Estimates from a network trained on simulations for real and hypothetical materials (not first-principles results):

[ML-r²SCAN+D3] amorphous Sb28As10Se35Te27 (remark: a learned potential made the glass): formation energy per atom (ΔEf) = -0.1 eV/atom
[ML-r²SCAN+D3] non-crystalline As22Ga8Ge9S6Si55 (remark: a learned potential made the glass): formation energy per atom (ΔEf) = -0.3 eV/atom
[ML-r2SCAN] non-crystalline Ta0.53Sc0.38Al0.09OxNy (N/(N+O) = 0.34) (remark: a learned potential made the glass): formation energy per atom (ΔEf) = -2.4 eV/atom
[ML-r2SCAN] amorphous Mg74Ti26 oxide (remark: a learned potential made the glass): formation energy per atom (ΔEf) = -2.9 eV/atom
[ML-r2SCAN] amorphous Sb93Y7 oxynitride with 17% N (remark: a learned potential made the glass): formation energy per atom (ΔEf) = -1.6 eV/atom
[ML-r²SCAN+D3] non-crystalline Ge31Se44Si9Te16 (remark: a learned potential made the glass): formation energy per atom (ΔEf) = -0.2 eV/atom
[ML-r²SCAN+D3] non-crystalline Si0.5S0.5 (remark: a learned potential made the glass): formation energy per atom (ΔEf) = -0.4 eV/atom
[ML-r²SCAN+D3] non-crystalline Ga19Sb26Se43Te12 (remark: a learned potential made the glass): formation energy per atom (ΔEf) = -0.3 eV/atom
[ML-r²SCAN+D3] non-crystalline As7Ga15Ge18Se31Te29 (remark: a learned potential made the glass): formation energy per atom (ΔEf) = -0.2 eV/atom
[ML-r2SCAN] non-crystalline Al0.54Si0.46OxNy (N/(N+O) = 0.35) (remark: a learned potential made the glass): formation energy per atom (ΔEf) = -2.3 eV/atom
[ML-r²SCAN+D3] non-crystalline Si0.1Se0.9 (remark: a learned potential made the glass): formation energy per atom (ΔEf) = -0.1 eV/atom
[ML-r2SCAN] non-crystalline Si0.84Sc0.16OxNy (N/(N+O) = 0.3) (remark: a learned potential made the glass): formation energy per atom (ΔEf) = -2.4 eV/atom
[ML-r²SCAN+D3] amorphous Ge19Ga23Sb10Se48 (remark: a learned potential made the glass): formation energy per atom (ΔEf) = -0.3 eV/atom
[ML-r²SCAN+D3] non-crystalline Si25Te62Tm13 (remark: a learned potential made the glass): formation energy per atom (ΔEf) = -0.2 eV/atom
[ML-r²SCAN+D3] non-crystalline Ga19Si7Te74 (remark: a learned potential made the glass): formation energy per atom (ΔEf) = -0.1 eV/atom
[ML-r²SCAN+D3] non-crystalline Se68Si11Te21 (remark: a learned potential made the glass): formation energy per atom (ΔEf) = -0.1 eV/atom